Learned estimates of DFT results for materials that may not exist:

When Zr₄Ge₅As [Cmcm, #63] is calculated with ML-r2SCAN meta-GGA, the unscreened plasma energy of free electrons is 3.42 eV.